# Properties predicted by machine learning

Calculations on Y3Ag2Sn in Cmmm with ML-DFT-r2SCAN yield a C_abs/V of a small sphere in water (400–700 nm) of 19.5 μm²/μm³.
Calculations on TaNb4Mn5 in R-3c with ML-DFT-r2SCAN yield a C_abs/V of a small sphere in water (400–700 nm) of 7.00 μm²/μm³.
With ML-DFT-r2SCAN, we obtain for the Ti-Re compound Ti₃₅Re in P-6m2, hexagonal a C_abs/V of a small sphere in water (400–700 nm) of 12.2 μm²/μm³.
Calculations on La₈Co₈CuAs₁₆Ru₇ in I-4m2, tetragonal with ML-DFT-r2SCAN yield a C_abs/V of a small sphere in water (400–700 nm) of 15.4 μm²/μm³.
With ML-DFT-r2SCAN, we obtain for La2TaIr3Si4 in P-4m2 a C_abs/V of a small sphere in water (400–700 nm) of 16.3 μm²/μm³.
With ML-DFT-r2SCAN, we obtain for the La-Mg-Sn compound La₂MgSn₃ in Fmmm, orthorhombic a C_abs/V of a small sphere in water (400–700 nm) of 15.3 μm²/μm³.
With ML-DFT-r2SCAN, we obtain for the Nb-Co-Au compound Nb₃Co₂Au₃ in P2/m, monoclinic a C_abs/V of a small sphere in water (400–700 nm) of 11.1 μm²/μm³.
With ML-DFT-r2SCAN, we obtain for Ba₄Mg₂Sc₆Nb₅N₁₄ in Cmm2, orthorhombic a C_abs/V of a small sphere in water (400–700 nm) of 15.9 μm²/μm³.
With ML-DFT-r2SCAN, we obtain for the Hf-Pd-Zn-Al compound HfPd₄Zn₂Al in P4/mmm, tetragonal a C_abs/V of a small sphere in water (400–700 nm) of 18.4 μm²/μm³.
Calculations on the cobalt zinc arsenide CoZnAs in P2₁/c, monoclinic with ML-DFT-r2SCAN yield a C_abs/V of a small sphere in water (400–700 nm) of 12.0 μm²/μm³.
With ML-DFT-r2SCAN, we obtain for Ti₆Al₃Zn₇Ni₂P in I-4m2, tetragonal a C_abs/V of a small sphere in water (400–700 nm) of 14.3 μm²/μm³.
Calculations on WCr₃As₂C₂ in P3m1, trigonal with ML-DFT-r2SCAN yield a C_abs/V of a small sphere in water (400–700 nm) of 11.9 μm²/μm³.
Calculations on the Sc-Pd-Au-Al compound ScPdAuAl in F-43m, cubic with ML-DFT-r2SCAN yield a C_abs/V of a small sphere in water (400–700 nm) of 28.2 μm²/μm³.
With ML-DFT-r2SCAN, we obtain for the manganese ruthenium zinc nitride Mn₂RuZnN in P4/mmm, tetragonal a C_abs/V of a small sphere in water (400–700 nm) of 14.6 μm²/μm³.
With ML-DFT-r2SCAN, we obtain for Ca3Rh2Ge4 in C2/m a C_abs/V of a small sphere in water (400–700 nm) of 18.1 μm²/μm³.
With ML-DFT-r2SCAN, we obtain for BaPt10Sn in Pmmm a C_abs/V of a small sphere in water (400–700 nm) of 14.4 μm²/μm³.
Calculations on the barium silver silicide Ba₃Ag₂Si₃ in Cmcm, orthorhombic with ML-DFT-r2SCAN yield a C_abs/V of a small sphere in water (400–700 nm) of 18.0 μm²/μm³.
With ML-DFT-r2SCAN, we obtain for the lanthanum ruthenium silver nitride La₂RuAgN in P4/mmm, tetragonal a C_abs/V of a small sphere in water (400–700 nm) of 23.4 μm²/μm³.
Calculations on Mg₂TiCr₄Sn₂Pd₅ in Cmm2, orthorhombic with ML-DFT-r2SCAN yield a C_abs/V of a small sphere in water (400–700 nm) of 14.6 μm²/μm³.
Calculations on Mg2MnAgC in P4/mmm with ML-DFT-r2SCAN yield a C_abs/V of a small sphere in water (400–700 nm) of 18.2 μm²/μm³.
With ML-DFT-r2SCAN, we obtain for Pd₆Sb₂Ge in P-62m, hexagonal a C_abs/V of a small sphere in water (400–700 nm) of 17.8 μm²/μm³.
With ML-r²SCAN+rVV10, we obtain for the thallium tin sulfide Tl₂Sn₃S₆ in P-3m1, trigonal a C_abs/V of a small sphere in water (400–700 nm) of 5.78 μm²/μm³.
With ML-DFT-r2SCAN, we obtain for the copper gallium selenide Cu₃GaSe₄ in Amm2, orthorhombic a C_abs/V of a small sphere in water (400–700 nm) of 8.46 μm²/μm³.
With ML-DFT-r2SCAN, we obtain for Yb3InC in Cmmm a C_abs/V of a small sphere in water (400–700 nm) of 18.4 μm²/μm³.
With ML-DFT-r2SCAN, we obtain for the In-Ga compound InGa₆ in P4/mmm, tetragonal a C_abs/V of a small sphere in water (400–700 nm) of 3.69 μm²/μm³.
With ML-DFT-r2SCAN, we obtain for LaYSn4 in F-43m a C_abs/V of a small sphere in water (400–700 nm) of 14.4 μm²/μm³.
Calculations on the manganese gallium silicide Mn₂GaSi in P4mm, tetragonal with ML-DFT-r2SCAN yield a C_abs/V of a small sphere in water (400–700 nm) of 11.1 μm²/μm³.
Calculations on the Sc-Rh-Zn compound Sc₅Rh₂Zn₅ in C2/m, monoclinic with ML-DFT-r2SCAN yield a C_abs/V of a small sphere in water (400–700 nm) of 19.1 μm²/μm³.
With ML-DFT-r2SCAN, we obtain for Sr6Y5Mg6In19Pd3 in P4/mmm a C_abs/V of a small sphere in water (400–700 nm) of 16.0 μm²/μm³.
Calculations on the nickel phosphide Ni₇P in Fm-3m, cubic with ML-DFT-r2SCAN yield a C_abs/V of a small sphere in water (400–700 nm) of 15.2 μm²/μm³.
Calculations on Sc6AgZn5 in Cmmm with ML-DFT-r2SCAN yield a C_abs/V of a small sphere in water (400–700 nm) of 18.3 μm²/μm³.
Calculations on the Mg-Al-Cr-In compound Mg₂Al₇Cr₆In in I4/mmm, tetragonal with ML-DFT-r2SCAN yield a C_abs/V of a small sphere in water (400–700 nm) of 10.7 μm²/μm³.